Rough figures, taken from calculations and perturbed at random

Within approximate DFT-HSE06, the Va$_{\mathrm{P}}$–Cd$_{\mathrm{Ga}}$ pair in cubic GaP (remark: v_P can rearrange into a lower defect) is found to have a binding energy (positive if they attract) (Cd_Ga(-1) + v_P(-1) → Cd_Ga–v_P(-2)) of 0.04 eV.